Properties predicted by machine learning:

| Crystal | Symmetry | Functional | Ideal solar cell efficiency for a 0.5 μm thick absorber with direct absorption only [%] |
|---|---|---|---|
| Cs3UF7 | Cm, monoclinic | ML-r2SCAN+U shifted to the HSE06 gap | 0 |
| K3Li2FeO4 | P21/c, monoclinic | ML-r2SCAN shifted to the HSE06 gap | 0 |
| S5H6SiN8 | Fdd2, orthorhombic | ML-r2SCAN+rVV10 shifted to the HSE06 gap | 0 |
| MnO(PO4) | C2/c, monoclinic | ML-r2SCAN shifted to the HSE06 gap | 17 |
| NaLaTi2O6 | Imm2, orthorhombic | ML-r2SCAN shifted to the HSE06 gap | 0 |
| La17In4Si9N33 | F-43m, cubic | ML-r2SCAN shifted to the HSE06 gap | 4 |
| H29C41Br2N5 | R-3m, rhombohedral | ML-r2SCAN+rVV10 shifted to the HSE06 gap | 4 |
| Cs2AgSbI6 | Fm-3m | ML-r2SCAN+rVV10 shifted to the HSE06 gap | 9 |
| Rb3BeCl5 | I4/mcm, tetragonal | ML-r2SCAN+rVV10 shifted to the HSE06 gap | 0 |
| Cs3NaTl2I6 | C2/m | ML-r2SCAN+rVV10 shifted to the HSE06 gap | 0 |
| NaLaO2 | I41/amd | ML-r2SCAN shifted to the HSE06 gap | 0 |
| Ba2Ca4Fe3As6 | C2/m | ML-r2SCAN+rVV10 shifted to the HSE06 gap | 25 |
| pyrochlore Tb2Zr2O7 | - | ML-r2SCAN shifted to the HSE06 gap | 0 |
| BaRu(TaO4)2 | P-3, trigonal | ML-r2SCAN shifted to the HSE06 gap | 13 |
| DyGaO3 | Pnma, orthorhombic | ML-r2SCAN+U shifted to the HSE06 gap | 0 |
| Ca2La3Sb3O14 | R-3m, rhombohedral | ML-r2SCAN shifted to the HSE06 gap | 0 |
| Lu2Hf2O7 | C2/m, monoclinic | ML-r2SCAN shifted to the HSE06 gap | 0 |
| Cs2UGe2H6Se4S3 | R3m | ML-r2SCAN+rVV10 shifted to the HSE06 gap | 7 |
| Na2HgI2F2 | I4/mmm, tetragonal | ML-r2SCAN+rVV10 shifted to the HSE06 gap | 2 |
| KLaMgBr6 | P-31c, trigonal | ML-r2SCAN+rVV10 shifted to the HSE06 gap | 0 |
| CeZnNTe | P4/nmm | ML-r2SCAN shifted to the HSE06 gap | 20 |
| Na2Cd3Se4 | C2/c | ML-r2SCAN+rVV10 shifted to the HSE06 gap | 21 |
| BH10C19S2N3 | Pca21, orthorhombic | ML-r2SCAN shifted to the HSE06 gap + spin-orbit coupling | 16 |
| Sr3BN2I3 | R32 | ML-r2SCAN+rVV10 shifted to the HSE06 gap | 0 |